Machine-learning estimates for materials that may not exist (not calculations).

## cubic FeRh(100)/cubic SrO(100) interface
ML-r2SCAN+rVV10 with HSE06 band edges results
remark: this method failed a lab check
electron barrier: 1.5 eV

## non-crystalline Hf0.51Al0.3Si0.12Ge0.07O1.85
ML-r2SCAN+rVV10 results
remark: a learned potential made the glass
density: 6.7 g/cm³